| crystal | space group | method | interband ε2 (3 eV) |
|---|---|---|---|
| Ba3Mg2Al9 | Immm | ML-r²SCAN | 14.6 |